Machine-learning estimates for real and hypothetical materials

Crystal, Functional, Areal energy density of the interface [J/m2]
Gd3Si5/BP(110), ML-r²SCAN, 0.8
TiRu/AlP(110), ML-r²SCAN, 1.2
Mo3Ga/AlGaAs2(110), ML-r²SCAN, 1.5
Hf2Cu/InGaAs2(001), ML-r²SCAN, -0.2